At the ML-DFT (r2SCAN) level, amorphous Ti16.3Al10.5Ta7.1O66.1 (remark: a learned potential made the glass) shows a static dielectric constant of 19.0.